barium rhodium tantalum oxide (BaRhTaO6) (space group P312, No. 149), at a temperature of 300 K by ML-r2SCAN meta-GGA => median phonon group velocity (heat-carrying modes) 2.15 km/s
magnesium titanium oxide (Mg3Ti2O7) (space group Cmc21, No. 36), at a temperature of 300 K by ML-r2SCAN meta-GGA => median phonon group velocity (heat-carrying modes) 4.28 km/s
magnesium zinc tin selenide (Mg4Zn6Sn5Se20) (space group I-42m, No. 121), at a temperature of 300 K by ML-r2SCAN+rVV10 => median phonon group velocity (heat-carrying modes) 1.90 km/s
zinc indium sulfide (Zn2In2S5) (space group P-3m1, No. 164), at a temperature of 300 K by ML-r2SCAN+rVV10 => median phonon group velocity (heat-carrying modes) 2.09 km/s
Ba3CoSb2O9 (space group P-3m1, No. 164), at a temperature of 300 K by ML-r2SCAN+U => median phonon group velocity (heat-carrying modes) 3.02 km/s
orthorhombic DyCrO3, at a temperature of 300 K by ML-r2SCAN+U => median phonon group velocity (heat-carrying modes) 3.19 km/s
SrTaO2N (space group P4mm), at 300 K by ML-r2SCAN meta-GGA => median phonon group velocity (heat-carrying modes) 3.06 km/s
ZnFeIn2Ga2O7N (space group Cm, No. 8), at a temperature of 300 K by ML-r2SCAN+U => median phonon group velocity (heat-carrying modes) 3.15 km/s
NaZnGeS3(SFr) (space group Pnma), at 300 K by ML-r2SCAN meta-GGA => median phonon group velocity (heat-carrying modes) 1.55 km/s
gadolinium gallium zirconium selenide (GdGaZr2Se7) (space group Pca21, No. 29), at a temperature of 300 K by ML-r2SCAN meta-GGA => median phonon group velocity (heat-carrying modes) 1.80 km/s
CaSbAsO6 (space group P-31c, No. 163), at a temperature of 300 K by ML-r2SCAN meta-GGA => median phonon group velocity (heat-carrying modes) 3.37 km/s
calcium titanium sulfide (Ca2TiS4) (space group Cmmm, No. 65), at a temperature of 300 K by ML-r2SCAN meta-GGA => median phonon group velocity (heat-carrying modes) 3.14 km/s
barium tungsten oxide (Ba3WO6) (space group R-3, No. 148), at a temperature of 300 K by ML-r2SCAN meta-GGA => median phonon group velocity (heat-carrying modes) 2.04 km/s
barium radium calcium selenide (Ba2RaCaSe4) (space group P2/m, No. 10), at a temperature of 300 K by ML-r2SCAN+rVV10 => median phonon group velocity (heat-carrying modes) 1.77 km/s
yttrium gallium selenide (YGaSe3) (space group P-62m, No. 189), at a temperature of 300 K by ML-r2SCAN+rVV10 => median phonon group velocity (heat-carrying modes) 1.83 km/s
NdYGa6S12 (space group Ibca), at 300 K by ML-r2SCAN meta-GGA => median phonon group velocity (heat-carrying modes) 2.33 km/s
AlPSeS3 (space group P1, No. 1), at a temperature of 300 K by ML-r2SCAN meta-GGA => median phonon group velocity (heat-carrying modes) 2.54 km/s
cesium yttrium silver telluride (CsY2Ag3Te5) (space group Cmcm, No. 63), at a temperature of 300 K by ML-r2SCAN+rVV10 => median phonon group velocity (heat-carrying modes) 1.51 km/s
AgSn2H3I3 (space group Cm, No. 8), at a temperature of 300 K by ML-r2SCAN meta-GGA => median phonon group velocity (heat-carrying modes) 1.185 km/s
MnSiP5 (space group Cm, No. 8), at a temperature of 300 K by ML-r2SCAN meta-GGA => median phonon group velocity (heat-carrying modes) 4.62 km/s
Cs2KRbGe2Se6 (space group C2/m), at 300 K by ML-r2SCAN+rVV10 => median phonon group velocity (heat-carrying modes) 1.24 km/s
bismuth magnesium titanium oxide (Bi2MgTiO6) (space group R3, No. 146), at a temperature of 300 K by ML-r2SCAN+U => median phonon group velocity (heat-carrying modes) 2.52 km/s
Sr2BiFeS5 (space group Pnma), at 300 K by ML-r2SCAN+rVV10 => median phonon group velocity (heat-carrying modes) 1.97 km/s
CoHfSbO6 (space group P42nm), at 300 K by ML-r2SCAN+U => median phonon group velocity (heat-carrying modes) 3.21 km/s
strontium indium phosphide (SrIn2P2) (space group P63/mmc, No. 194), at a temperature of 300 K by ML-r2SCAN+rVV10 => median phonon group velocity (heat-carrying modes) 2.29 km/s
K2Se (space group Fm-3m), at 300 K by ML-r2SCAN meta-GGA => median phonon group velocity (heat-carrying modes) 1.91 km/s
Al3AsO3 (space group C2/m, No. 12), at a temperature of 300 K by ML-r2SCAN meta-GGA => median phonon group velocity (heat-carrying modes) 3.90 km/s
Ga3IO8 (space group P2, No. 3), at a temperature of 300 K by ML-r2SCAN meta-GGA => median phonon group velocity (heat-carrying modes) 3.66 km/s
Co2ZrGe4O12 (space group P4/nbm), at 300 K by ML-r2SCAN+U => median phonon group velocity (heat-carrying modes) 3.14 km/s
FrZrCd3SnP5 (space group P2/m, No. 10), at a temperature of 300 K by ML-r2SCAN+rVV10 => median phonon group velocity (heat-carrying modes) 1.70 km/s
Zr3Sn7O20 (space group Cmmm), at 300 K by ML-r2SCAN meta-GGA => median phonon group velocity (heat-carrying modes) 3.66 km/s
CdSnSb2 (space group I-42d), at 300 K by ML-r2SCAN+rVV10 => median phonon group velocity (heat-carrying modes) 1.79 km/s